A fitted model's guesses for materials that may not exist (not first-principles results).

We ran ML-DFT-r2SCAN on the (112) surface of tetragonal Al2LaMg2 (No. 129) and found that its surface energy is 0.98 J/m2.

We ran ML-DFT-r2SCAN on the (001) surface of monoclinic AlH5Mg (No. 14) and found that its surface energy is 0.43 J/m2.